Surrogate-model predictions

monoclinic HfO2 (space group P21/c), Ta on Hf's site next to interstitial Cu | surrogate HSE06 | association energy for Ta_Hf(-1) + Cu_i(-1) → Ta_Hf–Cu_i(-2): 0.28 eV